Machine-learning estimates, not calculations

film of Ba3P4(010) on AlGaN2(010) [wurtzite (10-10)] by estimated r2SCAN+rVV10 → interfacial work of separation 1.02 J m-2
I4/mmm WSi2(001) on P6/mmm HfB2(10-11) by estimated r2SCAN+rVV10 → interfacial work of separation 3.44 J m-2
film of LaRh2(111) on LaNi2(111) by estimated r2SCAN+rVV10 → interfacial work of separation 3.18 J m-2
Fm-3m Rh(100) on I-4 Cu2ZnSnS4(001) by estimated r2SCAN+rVV10 (remark: this method failed a lab check: work of separation) → interfacial work of separation 2.19 J m-2
film of LaGa2(0001) on LaZn5(0001) by estimated r2SCAN+rVV10 → interfacial work of separation 2.4 J m-2
film of GaAs(111)B on Ba2PCl(0001) by estimated r2SCAN+rVV10 → interfacial work of separation 0.39 J m-2
Rh(001) on MoN(0001) (δ-MoN structure) by estimated r2SCAN+rVV10 (remark: this method has passed no lab check, and failed one on pairs that react) → interfacial work of separation 3.88 J m-2
film of Mo3Al2C(100) on WP2(010) by estimated r2SCAN+rVV10 → interfacial work of separation 2.97 J m-2
Pm-3m SrMg(100) on C2/m CuAl(11-2) by estimated r2SCAN+rVV10 → interfacial work of separation 2.09 J m-2
Pm-3m ScPt(110) on Fm-3m ThN(110) by estimated r2SCAN+rVV10 → interfacial work of separation 2.29 J m-2
film of FeAl3Si2(110) on TaB2(10-11) by estimated r2SCAN+rVV10 → interfacial work of separation 2.63 J m-2
film of AlAs(110) on MgO2H2(0001) by estimated r2SCAN+rVV10 → interfacial work of separation 0.29 J m-2
film of Ir3Si(001) on hexagonal C(0001) by estimated r2SCAN+rVV10 → interfacial work of separation 0.5 J m-2
film of LaSF(001) on Ca3SnO(110) by estimated r2SCAN+rVV10 → interfacial work of separation 0.78 J m-2
film of CuAu(110) on SrSn(001) by estimated r2SCAN+rVV10 → interfacial work of separation 1.8 J m-2
film of HfTe2(0001) on CsAu(110) by estimated r2SCAN+rVV10 (remark: this method failed a lab check: work of separation) → interfacial work of separation 0.44 J m-2
Hf(0001) bonded to BaO(110) by estimated r2SCAN+rVV10 (remark: this method failed a lab check: a work of adhesion's change between two substrates) → interfacial work of separation 2.11 J m-2
film of Fe2B(101) on monoclinic MoTe2(001) by estimated r2SCAN+rVV10 → interfacial work of separation 1.15 J m-2
film of AuSn4(110) on HgCdTe2(100) [zincblende (110)] by estimated r2SCAN+rVV10 (remark: this method failed a lab check: work of separation) → interfacial work of separation 0.5 J m-2
Co(0001) bonded to NbB(111) by estimated r2SCAN+rVV10 (remark: this method has passed no lab check, and failed one on pairs that react) → interfacial work of separation 4.48 J m-2
film of AuSn4(010) on Cu(111) by estimated r2SCAN+rVV10 → interfacial work of separation 1.94 J m-2
film of tetragonal YSi2(103) on Pd2Ge(10-10) by estimated r2SCAN+rVV10 → interfacial work of separation 2.63 J m-2
film of MgAl2O4(110) on Ga2AsP(112) [zincblende (110)] by estimated r2SCAN+rVV10 → interfacial work of separation 1.16 J m-2
film of Ba2ZnBi2(010) on CaWO4(001) by estimated r2SCAN+rVV10 → interfacial work of separation 0.67 J m-2